Properties predicted by machine learning for real and hypothetical materials.

ML-r2SCAN+rVV10 run on AgMg(110)–Si-terminated La₂SiO₅(010) (X1 oxyorthosilicate structure) interface (remark: this method failed a lab check) finished: interfacial work of separation = 0.87 J/m^2
ML-r2SCAN+rVV10 run on TiN(001)–LaScO₃(001) (orthorhombic perovskite structure) interface (remark: this method failed a lab check) finished: interfacial work of separation = 1.30 J/m^2